Estimated by a model fitted to DFT

At the surrogate HSE level, interstitial As (Asᵢ) diffusion in anatase titania (triply positive) shows a migration barrier of 1.43 eV. According to estimated r²SCAN, interstitial Fe (Feᵢ) diffusion in wurtzite aluminum nitride (triply positive) has a migration barrier of 2.09 eV. According to estimated HSE, I on S's site next to Zr on W's site in 2H-WS2 [P63/mmc] has a binding energy (positive if they attract) (I_S(+1) + Zr_W(-2) → I_S–Zr_W(-1)) of 1.19 eV. According to estimated HSE, diffusion of the P_{O}-v_{O} complex in α-quartz silicon dioxide (triply positive) has a migration barrier of 3.5 eV. According to ML-HSE, a substitutional P impurity at the Mg site neighboring a substitutional Sc impurity at the Mg site in rocksalt magnesia (remark: shallow levels aren't counted) has a transition level above valence band (0/-1) of 5.83 eV. According to ML-predicted HSE, a substitutional Nb impurity at the Hf site neighboring Li at an interstitial site in monoclinic hafnium dioxide [No. 14] (remark: shallow levels aren't counted) has a transition level below conduction band (+2/+1) of 2.21 eV. According to estimated HSE, a substitutional As impurity at the Ge site neighboring F at an interstitial site in zincblende SiGe (atomically ordered alloy) (remark: shallow levels aren't counted) has a transition level below conduction band (+2/0) of 1.08 eV. At the ML-estimated HSE level, Li on Ga's site next to a vacancy of Ga in beta-Ga2O3 [C2/m] (remark: shallow levels aren't counted) shows a transition level above valence band (0/-1) of 1.77 eV. At the surrogate r²SCAN level, interstitial Sn (Snᵢ) diffusion in zincblende aluminum arsenide (doubly positive) shows a migration barrier of 1.31 eV. According to ML-HSE, Bi on Ge's site next to interstitial Co in diamond-cubic Ge [Fd-3m] has a binding energy (positive if they attract) (between neutral defects) of -0.09 eV. According to estimated r²SCAN, interstitial Ta (Taᵢ) diffusion in zincblende zinc telluride (triply positive) has a migration barrier of 1.48 eV. At the surrogate HSE level, a substitutional Sn impurity at the Ga site neighboring a substitutional Zn impurity at the Ga site in CuAu-type InGaAs₂ (atomically ordered alloy) shows a binding energy (positive if they attract) (Sn_Ga(+1) + Zn_Ga(-1) → Sn_Ga–Zn_Ga(0)) of 0.26 eV. According to surrogate HSE, a substitutional Ga impurity at the Al site neighboring a substitutional Sr impurity at the Al site in alpha-aluminium oxide (remark: shallow levels aren't counted) has a transition level below conduction band (0/-1) of 6.89 eV. According to surrogate HSE, a substitutional Cu impurity at the Hf site neighboring a substitutional P impurity at the O site in HfZrO₄ (HZO) [No. 7] (atomically ordered alloy) has a binding energy (positive if they attract) (Cu_Hf(-2) + P_O(+2) → Cu_Hf–P_O(0)) of 3.26 eV. According to ML-predicted HSE, a missing Si atom neighboring vanadium at an interstitial site in β-silicon carbide has a binding energy (positive if they attract) (v_Si(-1) + vanadium_i(0) → v_Si–vanadium_i(-1)) of 4.22 eV. At the surrogate HSE level, S on C's site next to interstitial Mn in C [Fd-3m] (remark: shallow levels aren't counted) shows a transition level above valence band (+4/+3) of 0.16 eV. At the surrogate HSE level, interstitial H next to interstitial Mn in cubic Sc2O3 [Ia-3] shows a binding energy (positive if they attract) (between neutral defects) of 2.71 eV. At the ML-estimated HSE level, N on F's site next to O on F's site in CaF2 [Fm-3m] shows a binding energy (positive if they attract) (N_F(+3) + O_F(+1) → N_F–O_F(+4)) of 0.42 eV. According to ML-HSE, an O-on-Hf antisite defect neighboring a substitutional Re impurity at the Hf site in HfSiO₄ (hafnium orthosilicate) [No. 141] has a binding energy (positive if they attract) (O_Hf(-4) + Re_Hf(-2) → O_Hf–Re_Hf(-6)) of -0.49 eV. At the surrogate HSE level, a substitutional Ca impurity at the La site neighboring a substitutional F impurity at the O site in hexagonal lanthanum(III) oxide (remark: shallow levels aren't counted) shows a transition level above valence band (0/-2) of 5.12 eV. According to ML-estimated HSE, a substitutional Na impurity at the Zn site neighboring K at an interstitial site in wurtzite zinc(II) oxide has a binding energy (positive if they attract) (Na_Zn(-1) + K_i(+1) → Na_Zn–K_i(0)) of 0.69 eV. At the surrogate HSE level, N at an interstitial site neighboring Ni at an interstitial site in diamond cubic silicon [No. 227] shows a binding energy (positive if they attract) (N_i(-1) + Ni_i(0) → N_i–Ni_i(-1)) of 0.86 eV. At the ML-HSE level, Al on Sr's site next to Se on O's site in tetragonal SrTiO3 [I4/mcm] shows a binding energy (positive if they attract) (Al_Sr(+1) + Se_O(0) → Al_Sr–Se_O(+1)) of 0.58 eV. According to ML-HSE, a missing Ga atom neighboring a missing Zn atom in InGaZnO₄ (IGZO) [No. 10] (atomically ordered alloy) has a binding energy (positive if they attract) (between neutral defects) of 1.2 eV.